1. rhombohedral yttrium oxyfluoride (0001) deposited on cubic potassium telluride (111): ML-r²SCAN+rVV10 closest atomic contact across the interface 2.69 Å